Calculated results with some random noise added

{"compound": "HfZrO4", "space_group": "Pc", "system": "Ga_Hf substitution next to Mg at a Hf site, an ordered alloy", "method": "approximate HSE06", "remark": "the host may rearrange around Ga_Hf–Mg_Hf(0); the host may rearrange around Mg_Hf(0)", "binding energy (positive if they attract) (between neutral defects) [eV]": 1.1}